Estimates for ideal, clean interfaces

| compound | theory | remark | work of separation [J/m²] |
|---|---|---|---|
| P4/mbm Ta3B2(100)/Pmmm KAuO2(011) interface | surrogate r2SCAN+rVV10 | this method failed a lab check: work of separation | 4.7 |
| Pm-3m NbO(110) on R-3m CuInO2(01-12) | surrogate r2SCAN+rVV10 | this method failed a lab check: work of separation | 1.8 |
| Fm-3m PbS(110) on I4/mmm Ba2PbO4(001) | surrogate r2SCAN+rVV10 | - | 0.6 |
| F-43m ZrCoBi(110) on P3121 Te(10-10) | surrogate r2SCAN+rVV10 | - | 1.6 |
| P6_3/mcm Y5Si3(10-10)/Pnnm NiSb2(010) interface | surrogate r2SCAN+rVV10 | - | 2.1 |
| P4_2/mnm Ti2N(110)/C2/c LaNbO4(010) interface | surrogate r2SCAN+rVV10 | this method failed a lab check: work of separation | 1.9 |
| Pnma Ru2Si(010)/Pna2_1 ZnSiN2(010) interface | surrogate r2SCAN+rVV10 | this method failed a lab check: work of separation | 2.6 |
| P6_3/mmc Ru(10-11)/P6/mmm CoSn(20-21) interface | surrogate r2SCAN+rVV10 | - | 4.1 |